barium acetylide (C2/c), (021) surface, from the bulk band edges / ML-HSE06 / ionization potential: 5.23 eV
CoCr3(PO4)4 (Pm), (111) surface, from the bulk band edges / ML-r2SCAN+U / ionization potential: 7.59 eV